Estimates for ideal, clean interfaces

Within surrogate r²SCAN+rVV10, Ta₃AlC₂(0001)/TiIr₃(111) is found to have a work of separation of 5.92 J m⁻².
iridium(110)/silicon diselenide (100) was studied in surrogate r²SCAN+rVV10 (remark: this method failed a lab check: work of separation), where its work of separation equals 1.87 J m⁻².
Within surrogate r²SCAN+rVV10, Ca(001) on Ga2O3(0001) (corundum structure) (remark: this method failed a lab check: a work of adhesion's change between two substrates) is found to have a work of separation of 2.65 J m⁻².
P4/mmm NbIr(100) on I-42d MgGeP2(100) was studied in surrogate r²SCAN+rVV10 (remark: this method failed a lab check: work of separation), where its work of separation equals 3.39 J m⁻².